crystal & space group & case & theory & remark & result \\
\hline
ScI$_{7}$ & P$\bar{1}$ & - & ML-r²SCAN & - & ε$_{∞}$ 5.95 \\
Ag (metallic silver) & Fm$\bar{3}$m & dilute limit of La doping & ML-r²SCAN & - & dissolution energy from the elemental solute 0.04 eV \\
BaAgMgF$_{7}$ & P2$_{1}$/c & neutral missing F atom, F-rich & ML-r2SCAN+rVV10 & - & ΔE$_{f}$ 1.89 eV \\
SiRh$_{7}$ & Fm$\bar{3}$m & Rh vacancy (v$_{Rh}$) diffusion, path: the easiest & ML-r2SCAN on a learned potential's paths & - & migration energy 1.71 eV \\
KBa$_{3}$InAg$_{4}$Se$_{7}$ & I$\bar{4}$ & - & ML-r2SCAN+rVV10 & - & estimated VBM–CBM gap 1.17 eV \\
BiGaO3 & Pm & (11-2) surface & ML-r²SCAN & - & E$_{ads}$ of CO (r2SCAN) -0.45 eV \\
In0.4375Ga0.5625As/In0.5625Al0.375Ga0.0625P on GaAs(001) & - & - & ML-HSE06+SOC & this method failed a lab check & valence band offset E$_{v}$(first layer) − E$_{v}$(second layer) 0.82 eV \\
Mn2(PO4)Na & C2/c & (110) surface & ML-r2SCAN+U & - & surface formation energy 0.72 J/m² \\
yellow TlI(010)/tetragonal CdZnTe$_{2}$(100) [zincblende (110)] stack, fit 3 & - & - & ML-r2SCAN+rVV10 with HSE06 band edges & - & valence band offset E$_{v}$(film) − E$_{v}$(substrate) -0.59 eV \\
MnMgCoGe & F$\bar{4}$3m & - & ML-r²SCAN & - & plasma energy 4.28 eV \\
Ag$_{5}$AuF$_{8}$ & I$\bar{4}$ & - & ML-HSE06 & - & estimated VBM–CBM gap 1.82 eV \\
RbKPb$_{2}$As$_{2}$ & P3m1 & - & ML-HSE06 & - & ε$_{∞}$ 9.6 \\
Sb(0001)/Sr-terminated orthorhombic perovskite-type SrHfO$_{3}$(101) interface & - & - & ML-r2SCAN+rVV10 with HSE06 band edges & - & n-type Schottky barrier 3.75 eV \\
P$_{4}$O$_{7}$Se & P$\bar{1}$ & (011) surface plane, from the bulk band edges & ML-r²SCAN & - & ionisation energy 6.96 eV \\
La$_{17.2}$Si$_{17.2}$Sc$_{2.2}$O$_{63.4}$ glass & - & - & ML-HSE06 & a learned potential made the glass & estimated E$_{g}$ including tail states 5.69 eV \\
AgCuAsO$_{4}$ & P2$_{1}$/c & - & ML-r²SCAN & without LO-TO splitting & highest optical phonon frequency at Γ 830 1/cm \\
K$_{3}$SbTeS$_{3}$ & P6$_{3}$ & - & ML-r2SCAN+rVV10 & - & formation enthalpy -1.00 eV per atom \\
GaAs/Cd$_{0.125}$Hg$_{0.875}$Se$_{0.875}$Te$_{0.125}$ heterostructure on a (110) GaAs substrate & - & - & ML-HSE06+SOC & this method failed a lab check & conduction band offset E$_{c}$(second layer) − E$_{c}$(first layer) -1.02 eV \\
InP (indium monophosphide) & P6$_{3}$mc & In-site Zr, in the growth that favours it most & ML-r2SCAN+rVV10 with HSE06 band edges & further charges may be stable & formation energy ΔE$_{f}$ with the Fermi level at the center of the bandgap 1.80 eV \\
Ta$_{6}$Mo$_{5}$Co & Immm & (011) surface plane & ML-r²SCAN & - & surface formation energy 3.16 J/m² \\
Pr$_{3}$AlO$_{6}$ & Cmc2$_{1}$ & native Pr interstitial & ML-r2SCAN with HSE06 band edges & further charges may be stable; 4f levels left out & ε(+/0) − E$_{v}$ 4.83 eV \\
cubic CaO(100)/trigonal SrMg$_{2}$As$_{2}$(10$\bar{1}$1) junction, fit 2 & - & - & ML-r2SCAN+rVV10 & this method failed a lab check & ideal work of separation 0.68 J/m² \\
Al6US12 & C2/m & - & ML-r²SCAN & - & κ$_{L}$ (avg., isotopically pure, 300 K, r2SCAN-BTE) 3.02 W m-1 K-1 \\
K$_{2}$ReCl$_{4}$F$_{2}$ & C2/m & - & ML-r2SCAN+rVV10 & - & conduction-band effective mass 19.8 m_0 \\